Machine-learning estimates, not calculations

Crystal, Method, Remark, Ideal work of separation (W_sep) [J/m^2]
orthorhombic CoB(210)/orthorhombic YGe3(010) interface, ML-r2SCAN+rVV10, -, 3.33
P6222 TaGe2(0001) on P6/mmm LaCu2(0001), ML-r2SCAN+rVV10, -, 3
B2 VTc(110)/hexagonal K3Sb(0001) interface, ML-r2SCAN+rVV10, this method failed a lab check: work of separation, 0.86
cubic LaPb3(110)/cubic HfRu(110) interface, ML-r2SCAN+rVV10, -, 2.19
Pm-3m TiRe(100) on P63/mmc Ti3SiC2(0001), ML-r2SCAN+rVV10, -, 6.61
Pmmn CuTe(001) on Pnma Ca3SiO(110), ML-r2SCAN+rVV10, this method failed a lab check: work of separation, 0.96
cubic RuSi(110)/tetragonal HgCdTe2(112) [zincblende (110)] interface, ML-r2SCAN+rVV10, -, 1.52
hexagonal YB2(11-20)/C15 NdPt2(110) interface, ML-r2SCAN+rVV10, -, 3.42